Calculated results with some random noise added

2H-WSe2 (space group P63/mmc), chlorine substitutional on selenium adjacent to hydrogen in an interstitial position by approximate hybrid DFT (HSE06) => binding energy Eb (positive means attraction) for (Cl_Se–H_i)^{+} from Cl_Se^{+} + H_i^{0} 0.1 eV
wurtzite AlN, calcium substitutional on aluminum adjacent to a magnesium substitutional on aluminum by approximate hybrid DFT (HSE06) => binding energy Eb (positive means attraction) for (Ca_Al–Mg_Al)^{0} from Ca_Al^{0} + Mg_Al^{0} 0.58 eV
baddeleyite-type HfO2, titanium substitutional on hafnium adjacent to a zirconium substitutional on hafnium by approximate hybrid DFT (HSE06) => binding energy Eb (positive means attraction) for (Ti_Hf–Zr_Hf)^{2-} from Ti_Hf^{2-} + Zr_Hf^{0} -0.01 eV
diamond-cubic Ge, substitutional aluminum dopant adjacent to a substitutional indium dopant by approximate hybrid DFT (HSE06) => binding energy Eb (positive means attraction) for (Al_Ge–In_Ge)^{0} from Al_Ge^{-} + In_Ge^{-} + 2 h⁺ -0.19 eV
diamond cubic Si (space group Fd-3m), substitutional carbon dopant adjacent to chromium in an interstitial position by approximate hybrid DFT (HSE06) => binding energy Eb (positive means attraction) for Fermi level at the conduction band minimum 0.16 eV
monoclinic ZrO2 (space group P21/c), N on O's site next to Nb on Zr's site by approximate hybrid DFT (HSE06) (remark: N_O–Nb_Zr(+6) may not be converged; N_O–Nb_Zr(+5) may not be converged) => (6+/5+) charge transition level above the VBM 1.13 eV
h-BN (space group P63/mmc), beryllium substitutional on boron adjacent to a beryllium substitutional on boron by approximate hybrid DFT (HSE06) => binding energy Eb (positive means attraction) for (Be_B–Be_B)^{-} from Be_B^{-} + Be_B^{0} 0.22 eV
InGaZnO4 (space group P2/m), nitrogen substitutional on oxygen adjacent to zinc on the gallium site, ordered mixed crystal by approximate hybrid DFT (HSE06) => binding energy Eb (positive means attraction) for (N_O–Zn_Ga)^{-} from N_O^{0} + Zn_Ga^{-} -0.32 eV
ordered Hf0.5Zr0.5O2 (space group Pc), carbon substitutional on oxygen adjacent to a gallium substitutional on hafnium, ordered mixed crystal by approximate hybrid DFT (HSE06) => binding energy Eb (positive means attraction) for neutral pair from neutral constituents 3.8 eV
alpha-Al2O3, carbon substitutional on aluminum adjacent to a vacancy on the aluminum sublattice by approximate hybrid DFT (HSE06) (remark: v_Al can rearrange into a lower defect) => binding energy Eb (positive means attraction) for (C_Al–V_Al)^{2-} from C_Al^{+} + V_Al^{3-} 2.84 eV
orthorhombic Si2N2O (space group Cmc21), Pt_i migration, q=0 by approximate DFT (r2SCAN) => migration barrier along [0 0 1] 0.58 eV
alpha-quartz GeO2 (space group P3121), silicon substitutional on germanium adjacent to hydrogen in an interstitial position by approximate hybrid DFT (HSE06) => binding energy Eb (positive means attraction) for neutral pair from neutral constituents -0.42 eV